Estimated by a model fitted to DFT

| Compound | Case | Functional | Neutral complex dissociation energy [eV] |
|---|---|---|---|
| wurtzite AlN | substitutional Fe on the Al site adjacent to the Fe-on-Al substitution | ML-predicted HSE06 | 0.2 |